Learned estimates of DFT results for real and hypothetical materials (not simulated directly).

Calculations on CdCl2 (R-3m, rhombohedral) with ML-r²SCAN and r²SCAN+rVV10 yield a static dielectric constant of 6.48.
Calculations on sillenite Bi12SiO20 with ML-r²SCANh yield a static dielectric constant of 44.8.
With ML-r²SCAN and r²SCAN+rVV10, we obtain for SrCd3Se4 (P-43m) a static dielectric constant of 9.1.
Calculations on BeAl3In3NiS4N10 (Cmcm, orthorhombic) with ML-r²SCAN+rVV10 and HSE06 yield a static dielectric constant of 11.5.
With ML-HSEsol, we obtain for Zn2GeTe4 (I-4, tetragonal) a static dielectric constant of 11.8.
Calculations on LiSnN (P63mc, hexagonal) with ML-r²SCAN+rVV10 yield a static dielectric constant of 14.4.
Calculations on KZnGaF6 (P-31c, trigonal) with ML-DFT-r2SCAN yield a static dielectric constant of 5.55.
With ML-DFT-r2SCAN, we obtain for Na2Y2Bi2SeO10 (P21/c, monoclinic) a static dielectric constant of 18.5.